Approximate values: calculated results with some random noise added.

The approximate DFT (r2SCAN) value of the lowest energy found at a separation of 4.94 Å relative to the nearest-neighbor pair (charge state -3) for a substitutional sodium impurity at the tin site neighboring a tin monovacancy in tetragonal stannous oxide is -0.25 eV.
The association energy (neutral pair from neutral constituents, energy released on pairing) for a substitutional titanium impurity at the silicon site neighboring an interstitial nitrogen atom in 4H-carborundum (P6₃mc, no. 186) (remark: Ti_Si–N_i can rearrange into a lower defect; N_i can rearrange into a lower defect), according to approximate hybrid DFT (HSE06), is about 0.81 eV.
Approximate DFT (r2SCAN) dopant–vacancy binding energy (positive for a bound pair) for rhodium-vacancy-assisted migration of rhodium-site rhenium in fcc metallic rhodium (Fm3̄m, no. 225): about 0.03 eV.
For a system consisting of a substitutional oxygen impurity at the nitrogen site neighboring a substitutional sulfur impurity at the nitrogen site in wurtzite gallium(III) nitride (P6₃mc, no. 186), the approximate hybrid DFT (HSE06) association energy (n-type limit, EF = Ec, energy released on pairing) is -0.06 eV.
Approximate r2SCAN+rVV10 with HSE06 band edges predicts the valence band offset Ev(film) − Ev(substrate) for I4mm BaSrTi2O6(100) [perovskite (110)] on P31c Si3N4(10-10) to be -2.04 eV.
The approximate HSE06 + SOC number for the conduction band offset Ec(second layer) − Ec(first layer) of an InP/Al₀.₈₁₂₅Ga₀.₁₈₇₅P₀.₂₅Sb₀.₇₅ heterostructure on a (001) InP substrate is about 0.37 eV.
[approximate r2SCAN+rVV10 with HSE06 band edges] The conduction band offset Ec(film) − Ec(substrate) for rhombohedral BaTiF₆(011̄2)/cubic CdSe(110) is about 0.9 eV.
For Heᵢ diffusion in zinc-blende boron monoarsenide (F4̄3m, no. 216, neutral charge state), the approximate hybrid DFT (HSE06) migration barrier in all three dimensions is 1.52 eV.
For a substitutional calcium impurity at the lanthanum site in rhombohedral perovskite lanthanum aluminum oxide, approximate hybrid DFT (HSE06) gives the E_CBM - E(+/0) as about 5.38 eV.
